Within ML-r2SCAN+rVV10, P6/mmm LaZn<sub>5</sub>(0001) on top of R-3m RbLuS<sub>2</sub>(0001) is found to have a shortest nearest-neighbour distance across the interface of 3.6 Å.
Within ML-r2SCAN+rVV10, Fm-3m Ar(110) on top of Fm-3m Cu(111), lattice match 2 is found to have a shortest nearest-neighbour distance across the interface of 3.3 Å.
P4<sub>2</sub>/mnm TiO<sub>2</sub>(110) on top of P6<sub>3</sub>/mmc LaSeF(10-10) was studied in ML-r2SCAN+rVV10, where its shortest nearest-neighbour distance across the interface equals 2.0 Å.
Fm-3m NdS(100) on top of Fm-3m Co<sub>2</sub>FeAl(100) was studied in ML-r2SCAN+rVV10, where its shortest nearest-neighbour distance across the interface equals 2.3 Å.
Within ML-r2SCAN+rVV10, F-43m YNiSb(100) on top of C2/c Li<sub>3</sub>TaO<sub>4</sub>(001) is found to have a shortest nearest-neighbour distance across the interface of 2.0 Å.
Pnma GeS(001) on top of Fm-3m Na<sub>2</sub>O(111) was studied in ML-r2SCAN+rVV10, where its shortest nearest-neighbour distance across the interface equals 2.2 Å.
Within ML-r2SCAN+rVV10, R-3 MnTiO<sub>3</sub>(01-12) on top of C2/m Al<sub>2</sub>O<sub>3</sub>(100) is found to have a shortest nearest-neighbour distance across the interface of 1.9 Å.
C2/m Ni3Sn4(100) on R-3c Ga2O3(10-11) was studied in ML-r2SCAN+rVV10, where its shortest nearest-neighbour distance across the interface equals 1.9 Å.
P6<sub>3</sub>/mmc Zr(10-10) on top of P6<sub>3</sub>/mmc MnTe(0001) was studied in ML-r2SCAN+rVV10, where its shortest nearest-neighbour distance across the interface equals 2.8 Å.
I4<sub>1</sub>/amd Sn(110) on top of Fm-3m CaF<sub>2</sub>(110), lattice match 3 was studied in ML-r2SCAN+rVV10, where its shortest nearest-neighbour distance across the interface equals 2.5 Å.
Within ML-r2SCAN+rVV10, Pm-3m AuZn(110) on P-3m1 CaCd2P2(10-11) is found to have a shortest nearest-neighbour distance across the interface of 2.4 Å.
Pa-3 ZnSe2(110) on Fm-3m LiCl(100) was studied in ML-r2SCAN+rVV10, where its shortest nearest-neighbour distance across the interface equals 2.8 Å.